# Neural-network predictions for possibly hypothetical materials (not calculations)

At the ML-HSE06 with spin–orbit coupling level, In0.0625Al0.125Ga0.8125N/Al0.3125In0.6875P on AlN(0001) (remark: this method failed a lab check) shows a CBO (Al0.3125In0.6875P − In0.0625Al0.125Ga0.8125N) of 0.08 eV.
According to ML-HSE06 with spin–orbit coupling, In0.8125Ga0.1875As0.1875P0.8125/In0.5625Al0.0625Ga0.375As, (001) orientation, at the in-plane lattice constant of InP (remark: this method failed a lab check) has a CBO (In0.5625Al0.0625Ga0.375As − In0.8125Ga0.1875As0.1875P0.8125) of -0.23 eV.
At the ML-HSE06 with spin–orbit coupling level, Ge/Si0.71875Ge0.28125, (001) orientation, at the in-plane lattice constant of Si0.5Ge0.5 (remark: this method failed a lab check) shows a CBO (Si0.71875Ge0.28125 − Ge) of -0.44 eV.
According to ML-HSE06 with spin–orbit coupling, In0.25Ga0.75P/Al0.5625Ga0.4375As, (001) orientation, at the in-plane lattice constant of GaAs (remark: this method failed a lab check) has a CBO (Al0.5625Ga0.4375As − In0.25Ga0.75P) of 0.10 eV.
At the ML-HSE06 with spin–orbit coupling level, In0.125Al0.8125Ga0.0625Sb/In0.25Al0.75As0.375Sb0.625, (001) orientation, at the in-plane lattice constant of GaSb (remark: this method failed a lab check) shows a CBO (In0.25Al0.75As0.375Sb0.625 − In0.125Al0.8125Ga0.0625Sb) of -0.14 eV.
According to ML-HSE06 with spin–orbit coupling, Al0.3125Ga0.6875P/AlP, (110) orientation, at the in-plane lattice constant of GaAs (remark: this method failed a lab check) has a CBO (AlP − Al0.3125Ga0.6875P) of -0.29 eV.
According to ML-HSE06 with spin–orbit coupling, Zn0.25Cd0.5Mg0.25Se/ZnS0.0625Te0.9375 on ZnTe(110) (remark: this method failed a lab check) has a CBO (ZnS0.0625Te0.9375 − Zn0.25Cd0.5Mg0.25Se) of 0.95 eV.
According to ML-HSE06 with spin–orbit coupling, Mg0.3125Zn0.6875O/Al0.3125Ga0.6875N, (0001) orientation, at the in-plane lattice constant of GaN (remark: this method failed a lab check) has a CBO (Al0.3125Ga0.6875N − Mg0.3125Zn0.6875O) of 0.29 eV.
At the ML-HSE06 with spin–orbit coupling level, InAs/In0.125Ga0.875Sb, (110) orientation, at the in-plane lattice constant of InAs (remark: this method failed a lab check) shows a CBO (In0.125Ga0.875Sb − InAs) of 0.89 eV.
According to ML-HSE06 with spin–orbit coupling, Hg0.5Zn0.3125Mg0.1875S/AlAs0.75P0.25, (001) orientation, at the in-plane lattice constant of GaAs (remark: this method failed a lab check) has a CBO (AlAs0.75P0.25 − Hg0.5Zn0.3125Mg0.1875S) of 0.88 eV.
According to ML-HSE06 with spin–orbit coupling, Al0.75Ga0.25N/ZnO on ZnO(10−10) (remark: this method failed a lab check) has a CBO (ZnO − Al0.75Ga0.25N) of -1.06 eV.
According to ML-HSE06 with spin–orbit coupling, GaSb/MgS0.25Se0.5625Te0.1875, (001) orientation, at the in-plane lattice constant of Hg0.625Mg0.375S (remark: this method failed a lab check) has a CBO (MgS0.25Se0.5625Te0.1875 − GaSb) of 0.13 eV.
According to ML-HSE06 with spin–orbit coupling, Al0.8125Ga0.1875Sb/In0.25Al0.75P, (001) orientation, at the in-plane lattice constant of GaP0.375Sb0.625 (remark: this method failed a lab check) has a CBO (In0.25Al0.75P − Al0.8125Ga0.1875Sb) of -0.37 eV.
According to ML-HSE06 with spin–orbit coupling, Hg0.3125Mg0.6875S/In0.3125Al0.375Ga0.3125As on InAs0.6875P0.3125(001) (remark: this method failed a lab check) has a CBO (In0.3125Al0.375Ga0.3125As − Hg0.3125Mg0.6875S) of 0.03 eV.
According to ML-HSE06 with spin–orbit coupling, In0.3125Al0.625Ga0.0625As0.0625P0.9375/In0.4375Al0.5Ga0.0625As on AlP0.75Sb0.25(001) (remark: this method failed a lab check) has a CBO (In0.4375Al0.5Ga0.0625As − In0.3125Al0.625Ga0.0625As0.0625P0.9375) of 0.08 eV.
According to ML-HSE06 with spin–orbit coupling, MgS/GaAs0.5P0.5, (001) orientation, at the in-plane lattice constant of InP (remark: this method failed a lab check) has a CBO (GaAs0.5P0.5 − MgS) of -0.65 eV.
According to ML-HSE06 with spin–orbit coupling, In0.4375Ga0.5625As0.25P0.75/In0.6875Al0.3125As0.1875P0.8125, (110) orientation, at the in-plane lattice constant of GaP (remark: this method failed a lab check) has a CBO (In0.6875Al0.3125As0.1875P0.8125 − In0.4375Ga0.5625As0.25P0.75) of -0.14 eV.
At the ML-HSE06 with spin–orbit coupling level, Si0.9375Ge0.0625/Si0.46875Ge0.53125, (001) orientation, at the in-plane lattice constant of Si0.75Ge0.25 (remark: this method failed a lab check) shows a CBO (Si0.46875Ge0.53125 − Si0.9375Ge0.0625) of 0.30 eV.
According to ML-HSE06 with spin–orbit coupling, InP/ZnS0.3125Te0.6875, (110) orientation, at the in-plane lattice constant of GaAs0.375Sb0.625 (remark: this method failed a lab check) has a CBO (ZnS0.3125Te0.6875 − InP) of 0.59 eV.
At the ML-HSE06 with spin–orbit coupling level, Ge0.875Sn0.125/In0.5Ga0.5As0.1875P0.8125, (001) orientation, at the in-plane lattice constant of GaAs (remark: this method failed a lab check) shows a CBO (In0.5Ga0.5As0.1875P0.8125 − Ge0.875Sn0.125) of 0.22 eV.
At the ML-HSE06 with spin–orbit coupling level, In0.1875Ga0.8125As0.25Sb0.75/CdS0.625Se0.375, (001) orientation, at the in-plane lattice constant of In0.875Al0.125As (remark: this method failed a lab check) shows a CBO (CdS0.625Se0.375 − In0.1875Ga0.8125As0.25Sb0.75) of -0.34 eV.
At the ML-HSE06 with spin–orbit coupling level, In0.3125Ga0.6875As/GaAs0.8125P0.1875, (001) orientation, at the in-plane lattice constant of InP (remark: this method failed a lab check) shows a CBO (GaAs0.8125P0.1875 − In0.3125Ga0.6875As) of 0.29 eV.
At the ML-HSE06 with spin–orbit coupling level, In0.0625Al0.1875Ga0.75As/AlAs0.625P0.375, (001) orientation, at the in-plane lattice constant of GaAs (remark: this method failed a lab check) shows a CBO (AlAs0.625P0.375 − In0.0625Al0.1875Ga0.75As) of -0.16 eV.
At the ML-HSE06 with spin–orbit coupling level, CdS0.625Te0.375/In0.125Ga0.875As0.875Sb0.125, (001) orientation, at the in-plane lattice constant of ZnTe (remark: this method failed a lab check) shows a CBO (In0.125Ga0.875As0.875Sb0.125 − CdS0.625Te0.375) of -0.23 eV.